Task: estimate the ML-r2SCAN+rVV10 result for amorphous Si62Zr38 oxide (remark: a learned potential made the glass).
Answer: tensile modulus 76 GPa

Q: What does ML-r2SCAN give for trigonal Ag₄Ge₂Al₃ [No. 156]?
A: The heat of formation is 0.05 eV per atom.

Task: estimate the ML model of the study of adsorption in HSE06+D4 (starting from r2SCAN's structures) result for monoclinic Ti₆ZrW₂KN₁₂(031) surface [No. 6].
Answer: adsorption energy ΔE_O calculated with HSE06+D4 -0.49 eV

Task: estimate the ML-r2SCAN result for orthorhombic HfSi₃AgSn₁₅Au [No. 65] (remark: without LO-TO splitting).
Answer: highest Γ-point phonon frequency 289 cm^-1

Q: What does ML-r2SCAN+U give for CaTa2Zn2Cr3O16 [P-62m] (remark: without LO-TO splitting)?
A: The highest Γ-point phonon frequency is 974 cm^-1.

Task: estimate the ML-G0W0 with spin-orbit coupling result for rhombohedral LuKO₂ [No. 166].
Answer: predicted band gap 6.36 eV

Task: estimate the ML-r2SCAN+rVV10 result for Ba2SbI [R-3m].
Answer: compression modulus 23.5 GPa

Q: What does ML-r2SCAN+rVV10 give for amorphous Hf31Ta30Si27Ti12 oxide (remark: a learned potential made the glass)?
A: The tensile modulus is 94 GPa.

Q: What does ML-r2SCAN with HSE06 band edges give for S incorporated on the F sublattice in tetragonal GaF₃ [No. 129] (under the most favorable growth conditions for the defect) (remark: further charges may be stable)?
A: The defect formation energy at mid-gap is 1.99 eV.

Task: estimate the ML-r2SCAN result for Nb₃Ni deposited on amorphous SiO₂ (remark: a learned potential made the glass).
Answer: rigid work of separation 1.88 J m-2

Q: What does ML-r2SCAN+rVV10 give for cubic MgGd₃O [No. 221]?
A: The heat of formation is -1.28 eV per atom.

Q: What does ML-r2SCAN give for orthorhombic TlAu₃Rb₂ [No. 51]?
A: The shear modulus is 14.4 GPa.

Task: estimate the ML-HSE06 with spin–orbit coupling result for the InAlP (In fraction 0.1875)/InGaP (In fraction 0.125) interface on a (001) GaP substrate (remark: this method failed a lab check).
Answer: barrier height for holes going from In₀.₁₈₇₅Al₀.₈₁₂₅P to In₀.₁₂₅Ga₀.₈₇₅P -0.43 eV

Task: estimate the ML-r2SCAN and r2SCAN+rVV10 result for cubic ordered ZnTe₀.₇₅S₀.₂₅ [No. 215].
Answer: static εr 10.3

Task: estimate the ML-r2SCAN with HSE06 band edges result for Sm incorporated on the Ca sublattice in tetragonal ordered Sr₀.₅Ca₀.₅O [No. 141] (remark: further charges may be stable; 4f levels left out).
Answer: charge-state transition level (+1/0) referenced to the VBM 5.00 eV

Task: estimate the ML-r2SCAN with hybrid band edges result for amorphous Hf0.7Sn0.3O2 on Ge7Sn (remark: a learned potential made the glass; this method failed a lab check).
Answer: barrier height for electrons going from Ge₇Sn to Hf₀.₇Sn₀.₃O₂ 1.96 eV